Values estimated by a neural network for materials that may not exist.

With ML-hybrid DFT (HSE06), we obtain for Sr4V2O9 in R3m a predicted band gap of 4.5 eV.
Calculations on Mg6Ta16Ni3Ir3N8 in Pmmm with ML-hybrid DFT (HSE06) yield a predicted band gap of 0.0 eV.
With ML-hybrid DFT (HSE06), we obtain for Y5PTe5 in C2/m, No. 12 a predicted band gap of 0.0 eV.
Calculations on Y3Mg3InSe9 in I41/amd, No. 141 with ML-hybrid DFT (HSE06) yield a predicted band gap of 1.7 eV.
Calculations on Ba24Sr11ZrO36 in Pmmm, No. 47 with ML-hybrid DFT (HSE06) yield a predicted band gap of 0.0 eV.
Calculations on Mg2Ge3O8 in R-3m, No. 166 with ML-hybrid DFT (HSE06) yield a predicted band gap of 5.3 eV.
With ML-hybrid DFT (HSE06), we obtain for Sr2Cu3O4Br2 in C2/c, No. 15 a predicted band gap of 2.8 eV.
With ML-hybrid DFT (HSE06), we obtain for Pb3Mg2Se5 in R-3m a predicted band gap of 1.0 eV.
With ML-hybrid DFT (HSE06), we obtain for ThPtBRu in P4/nmm, No. 129 a predicted band gap of 0.0 eV.
With ML-hybrid DFT (HSE06), we obtain for LiAgY2Se2S2 in R-3m, No. 166 a predicted band gap of 2.6 eV.
Calculations on Cu2HgO4 in C2/m, No. 12 with ML-GW (G0W0 from r²SCAN) yield a predicted band gap of 1.0 eV.
With ML-DD-r²SCANH, we obtain for Ra3Ga2O6 in R3c, No. 161 a predicted band gap of 5.4 eV.